Machine-learning estimates, not calculations

compound  functional  remark  work of interfacial separation [J/m2]
hcp Er(0001) with a D03-ordered Fe3Al(111) overlayer  surrogate r2SCAN+rVV10  -  3.3
Pm-3m TmMg(100) on R-3c Al2O3(11-23)  surrogate r2SCAN+rVV10  this method failed a lab check: work of separation  2.5